Machine-learning estimates, not calculations

Calculations on P on Mo's site next to interstitial F in 2H-MoS2 (P63/mmc) with ML-estimated HSE06 yield a complex binding energy (neutral pair from neutral constituents, positive = bound) of 0.2 eV.